Surrogate-model predictions

A complex of tungsten replacing a hafnium atom and a zirconium atom occupying a hafnium site in HfSiO4 (I41/amd) was studied in surrogate HSE06, where its binding energy evaluated at the valence band's top equals -0.08 eV.
Within ML-predicted HSE06, Mn on Ge's site next to P on Ge's site in zinc-blende SiGe (an ordered alloy) is found to have a binding energy for Mn_Ge(0) + P_Ge(+1) → Mn_Ge–P_Ge(+1) of 0.15 eV.
Within estimated HSE06, a complex of Li substituting for Al and Ti substituting for Al in α-Al2O3 is found to have a binding energy of the pair in charge state +2 of -0.01 eV.
A nearest-neighbor pair of N replacing an O atom and As in place of one Hf atom in monoclinic HfO2 was studied in surrogate HSE06 (remark: shallow levels aren't counted), where its E(+6/+5) − E_VBM equals 0.27 eV.
Within estimated HSE06, a complex of a Mo_Zr substitution and Ta substituting for Zr in monoclinic ZrO2 (remark: shallow levels aren't counted) is found to have a +2/+1 thermodynamic level (from VBM) of 3.08 eV.
C occupying one Cu site and the Lu-on-Cu substitution on neighbouring sites in cuprite (Cu2O) was studied in ML-estimated HSE06, where its pair binding energy at total charge +1 equals 1.38 eV.
Within ML-HSE06, Sc on Ga's site next to interstitial Cu in wurtzite GaN (remark: shallow levels aren't counted) is found to have a ε(+2/+1) above the valence band maximum of 0.62 eV.
A nearest-neighbor pair of Nb on the Ti site and In substituting for Ti in rutile TiO2 (P42/mnm) was studied in ML-estimated HSE06 (remark: shallow levels aren't counted), where its 0/-1 charge-state transition energy above the VBM equals 3.17 eV.